# ML estimates (not simulated directly)

Crystal & Functional & Remark & n-type Schottky barrier [eV] \\
\hline
Fm$\bar{3}$m Ir (110) contact on F$\bar{4}$3m GaAs (110) & ML-r²SCAN+rVV10 with HSE06 band edges & this method failed a lab check & 0.61 \\
R$\bar{3}$m HgIn (11$\bar{2}$0) contact on P$\bar{3}$m1 CaI$_{2}$ (0001) & ML-r²SCAN+rVV10 with HSE06 band edges & this method failed a lab check & 1.20 \\
Pm$\bar{3}$n Nb$_{3}$Te (111) contact on Pmn2$_{1}$ AgCd$_{2}$GaS$_{4}$ (010) & ML-r²SCAN+rVV10 with HSE06 band edges & this method failed a lab check & 0.52 \\
R-3m PtCoO2(0001) on P3121 BaZnO2(0001) & ML-r²SCAN+rVV10 with HSE06 band edges & this method failed a lab check & 1.72 \\
I4$_{1}$md NbP (101) contact on P4$_{1}$2$_{1}$2 TeO$_{2}$ (110), lattice match 2 & ML-r²SCAN+rVV10 with HSE06 band edges & this method failed a lab check & 1.89 \\
I4/m Nb$_{4}$N$_{5}$ (100) contact on P2$_{1}$/m ZrSe$_{3}$ (001) & ML-r²SCAN+rVV10 with HSE06 band edges & this method failed a lab check & 0.16 \\
Fm-3m NbN(100) on I4/mmm Ba2PbO4(001) & ML-r²SCAN+rVV10 with HSE06 band edges & this method failed a lab check & -0.15 \\
P$\bar{3}$m1 SiTe$_{2}$ (0001) contact on Fm$\bar{3}$m KH (100) & ML-r²SCAN+rVV10 with HSE06 band edges & this method failed a lab check & 3.99 \\
Pbcn W$_{2}$C (101) contact on P6$_{3}$/mmc InSe (0001) & ML-r²SCAN+rVV10 with HSE06 band edges & this method failed a lab check & 0.55 \\
Pnma Pd$_{3}$B (110) contact on P2$_{1}$/m ZrSe$_{3}$ (001) & ML-r²SCAN+rVV10 with HSE06 band edges & this method failed a lab check & 0.23 \\
Pm-3m ScAl3(100) on P63/mmc MoS2(0001) & ML-r²SCAN+rVV10 with HSE06 band edges & this method failed a lab check & 0.45 \\
P63mc MoN(10-10) on P63mc AlN(10-10) & ML-r²SCAN+rVV10 with HSE06 band edges & this method failed a lab check & 2.74 \\